These calculated values have been blurred a little, so none is exact.

Within approximate hybrid DFT (HSE06), the shift of the band offsets (Si less Si0.75Ge0.25) for N in place of Ge or Si at the interface of Si on Si0.75Ge0.25(001) (1.66×10¹⁴ per cm²) (remark: another sort of site lies lower; the alloy is an ordered stand-in; a nearly equal site gives another shift) comes to about -0.03 eV.
What does approximate DFT (r2SCAN) give for the shift of the band offsets (In0.5Al0.5P less In0.5Ga0.5P) of B_Al, B_Ga or B_In at the In0.5Al0.5P/In0.5Ga0.5P(001) interface (0.78×10¹⁴ atoms/cm²)? about 0.0 eV.
Entry for the Si/Si0.75Ge0.25(001) heterostructure with N replacing an interfacial Ge or Si atom (0.83×10¹⁴ atoms/cm²) (remark: another sort of site lies lower; the alloy is an ordered stand-in; a nearly equal site gives another shift): approximate DFT (r2SCAN) shift of the band offsets (Si less Si0.75Ge0.25) = about 0.0 eV.
The approximate DFT (r2SCAN) functional places the shift of the band offsets (Al0.5Ga0.5As less GaAs) for B in place of Al or Ga at the interface of Al0.5Ga0.5As on GaAs(001) (0.78×10¹⁴ per cm²) at 0.01 eV.
Approximate DFT (r2SCAN) shift of the band offsets (GaP less Si) for carbon occupying the silicon site at the interface of GaP grown on (001)-oriented silicon (0.84×10¹⁴ atoms/cm²): about 0.00 eV.
Approximate hybrid DFT (HSE06) shift of the band offsets (In0.25Ga0.75As less GaAs) for N replacing As at the interface between In0.25Ga0.75As and the GaAs(001) substrate (1.56×10¹⁴ atoms/cm²): about 0.02 eV.
The approximate DFT (r2SCAN) result for the shift of the band offsets (In0.5Ga0.5P less GaAs) of B in place of Ga or In at the interface of In0.5Ga0.5P on GaAs(001) (0.78×10¹⁴ per cm²) is about -0.01 eV.
The entry for a substitutional Sc impurity (Al or Ga site) at the AlN/GaN(0001) interface (2.85×10¹⁴ atoms/cm²) records the approximate DFT (r2SCAN) shift of the band offsets (AlN less GaN) as 0.0 eV.
The approximate DFT (r2SCAN) result for the shift of the band offsets (Si0.75Ge0.25 less Si) of the Si0.75Ge0.25/Si(001) heterojunction with Sn on an interfacial Ge or Si site (1.69×10¹⁴ atoms/cm²) (remark: the alloy is an ordered stand-in) is 0.03 eV.
Note that the approximate DFT (r2SCAN) shift of the band offsets (AlAs less GaAs) for Bi replacing As at the interface between AlAs and the GaAs(001) substrate (1.56×10¹⁴ atoms/cm²) is 0.02 eV.
